Estimates from a network trained on simulations for known or invented materials (not calculations).

compound; theory; remark; result
amorphous Ta-Si-O (cation ratio Ta:Si = 96:4); ML-r2SCAN with HSE06's shift; "a learned potential made the glass; this method failed a lab check"; optical constant n at 633 nm 2.079
In0.5625Ga0.4375As/Al0.25Ga0.75As0.9375P0.0625 on GaAs(001); ML-HSE06 with spin–orbit coupling; -; predicted Eg(In0.5625Ga0.4375As) 0.68 eV